A fitted model's guesses

Within ML-r2SCAN+rVV10, amorphous Mo51Si49 oxide (remark: a learned potential made the glass) is found to have a per-atom formation energy of -2.6 eV per atom.
amorphous SiAlBLaON (16.6 at.% Si, 9.1 at.% Al, 8.3 at.% B, 7.5 at.% La, 33.9 at.% O and 24.5 at.% N) was studied in ML-r2SCAN+rVV10 (remark: a learned potential made the glass), where its per-atom formation energy equals -2.3 eV per atom.
Within ML-r2SCAN+rVV10, amorphous tungsten niobium oxide (Nb/(W+Nb) = 0.46) (remark: a learned potential made the glass) is found to have a per-atom formation energy of -2.4 eV per atom.
amorphous W-Ta (18 at.% Ta, balance W) was studied in ML-DFT (r2SCAN) (remark: a learned potential made the glass), where its per-atom formation energy equals 0.4 eV per atom.